Output of a DFT surrogate for real and hypothetical materials (not calculations).

Rb$_2$MgAuAs [Cmcm] was studied in ML-r2SCAN, where its bulk over shear modulus equals 2.03.
Within ML-r2SCAN+rVV10, ZrSc$_2$Al$_2$Hg$_7$P$_{18}$ [C2] is found to have a density of 5.60 g/cm³.
Nb6Zn18TcRu2Pt9 [Cmc21] was studied in ML-r2SCAN, where its daylight through a 10 nm film equals 16.9 %.
Within ML-r2SCAN, Ca4Al6WO16 [I-43m] is found to have a refractive index of 1.602.
Within ML-r2SCAN, ordered GaGe$_{0.75}$Si$_{0.25}$Se [P-3m1] is found to have a hydrostatic bulk modulus of 30 GPa.
ordered Ga$_{0.25}$Al$_{0.75}$P [P2$_1$/c] was studied in ML-r2SCAN + SOC, where its conduction spin splitting equals 0.0 meV.
Mg$_2$HfSe$_3$S [Immm] was studied in ML-r2SCAN+rVV10, where its elastic constant (C44) equals 33.3 GPa.
Within ML-r2SCAN, Ca4Ga2Ag15 [I-42m] is found to have a longitudinal sound speed of 3.57 km/s.